Task: estimate the ML-r2SCAN result for Al2AuMgBa (Imm2, #44).
Answer: ħω_p 4.4 eV

Q: What does ML-r2SCAN give for Rh3MgSc4 (P4/mmm, #123)?
A: The ħω_p is 3.7 eV.